Estimates for ideal, clean interfaces

{"formula": "R-3m Al4C3(0001) on R-3m Bi2Te3(0001)", "xc": "ML-predicted r²SCAN+rVV10", "separation work [J/m^2]": 0.38}